Machine-learning estimates, not calculations

Calculations on hexagonal BaAgP(0001)/cubic AlSb(111)B with ML-r2SCAN+rVV10 yield a work of separation per unit area of 1.38 J/m^2.

With ML-r2SCAN+rVV10, we obtain for Fm-3m TaC(100) on Cmcm VB(001) a work of separation per unit area of 3.55 J/m^2.